Q: What does ML-r2SCAN give for ZrAuAl (space group #189)?
A: The interband ε2 at 2 eV is 24.

Q: What does ML-r2SCAN give for Y3PdGa3Si2 (space group #189)?
A: The interband ε2 at 2 eV is 23.

Q: What does ML-r2SCAN give for ordered Y4Pu2In0.5Ga2.5 (space group #31)?
A: The interband ε2 at 2 eV is 20.

Q: What does ML-r2SCAN give for Gd6C3Cl5 (space group #12)?
A: The interband ε2 at 2 eV is 3.0.

Q: What does ML-r2SCAN give for La2NdSi3Ni3Sb3Rh3 (space group #12)?
A: The interband ε2 at 2 eV is 16.

Q: What does ML-r²SCAN+rVV10 give for Y3MgTe2 (space group #12)?
A: The interband ε2 at 2 eV is 10.

Task: estimate the ML-r2SCAN result for Nd2Cu2Hg (space group #65).
Answer: interband ε2 at 2 eV 10

Task: estimate the ML-r2SCAN result for Pd6Ag5Pt (space group #65).
Answer: interband ε2 at 2 eV 16

Q: What does ML-r2SCAN give for MgFe2CuAg (space group #162)?
A: The interband ε2 at 2 eV is 14.

Q: What does ML-r2SCAN give for Ba2In5Ge3 (space group #115)?
A: The interband ε2 at 2 eV is 23.

Q: What does ML-r²SCAN+rVV10 give for Y6Sb2PTe3 (space group #12)?
A: The interband ε2 at 2 eV is 4.8.

Q: What does ML-r²SCAN+U give for PrYMn4Cu2O10 (space group P4/mmm)?
A: The interband ε2 at 2 eV is 1.1.

Q: What does ML-r2SCAN give for Co4ZnP3 (space group #47)?
A: The interband ε2 at 2 eV is 19.

Q: What does ML-r2SCAN give for IrCu2Zn (space group #123)?
A: The interband ε2 at 2 eV is 21.

Task: estimate the ML-r2SCAN result for ScTi63 (space group #42).
Answer: interband ε2 at 2 eV 24

Task: estimate the ML-r2SCAN result for RhPd4In (space group #12).
Answer: interband ε2 at 2 eV 20